Compound & Space group & System & Functional & Defect formation energy [eV] \\
\hline
rhombohedral MoWS4 & R3m, rhombohedral & V_Mo^{×} defect, Mo-rich & ML-r²SCAN+rVV10 & 7.32 \\
Ag11V4O16 & P1 & neutral O vacancy, O-rich & ML-DFT-r2SCAN & 1.67 \\
NASICON-type CaZr4P6O24 & - & V_O^{×} defect, O-rich & ML-DFT-r2SCAN & 4.96 \\
hexagonal IrTi3S8 & P-6m2, hexagonal & V_Ti^{×} defect, Ti-rich & ML-r²SCAN+rVV10 & 6.56 \\
CsTlPdBr4 & Pmmm & neutral Br vacancy, Br-rich & ML-r²SCAN+rVV10 & 1.97 \\
orthorhombic Pd5YS2 & Immm, orthorhombic & V_S^{×} defect, S-rich & ML-DFT-r2SCAN & 1.86 \\
orthorhombic Co2CrTi & Pbam, orthorhombic & V_Ti^{×} defect, Ti-rich & ML-DFT-r2SCAN & 3.38 \\
cubic Co8Fe3Al4S & Fm-3m, cubic & V_Co^{×} defect, Co-rich & ML-DFT-r2SCAN & 0.97 \\